Estimates, from a fitted model

# ML-estimated band gap E_g [eV]; ML-estimated point of fusion [kelvins]; ML-estimated room-temperature thermal conductivity [W/mK]; ML-estimated Debye θ [K]; ML-estimated polycrystalline Young's modulus [GPa]
MgGa2Se2O2: 3.05 1400 3.39 310 74
SrZnSO0.99Se0.01: 3.42 1600 2.52 330 90
Al0.1Cd0.9Sb0.07Te0.93: 1.43 1200 1.41 170 39
As2SnS6: 2.08 730 2.24 210 33
Ni0.7Fe0.3O: 2.88 1900 11.4 540 190
NaIr3P3: 0.60 1600 7.5 260 130
NaCaP3O9: 7.67 1200 1.73 470 76
K4Ti4MoO13: 2.97 1400 2.69 460 130
DyRbSe4Si: 2.61 1300 0.92 180 33
AgCuNaS2: 1.18 1000 2.27 240 49
Pnnm CsSnAsS4: 2.27 800 0.73 180 26
Nd0.5Pr0.5N: 1.27 2300 3.04 380 180
Lu0.57Er0.43VO4: 3.64 2000 6.4 410 140
P4/nbm K3NaGe3Se8: 2.30 800 0.74 170 24
AsMoTe: 0.43 1400 5.2 290 140
As3LiPbS6: 1.93 750 0.70 210 35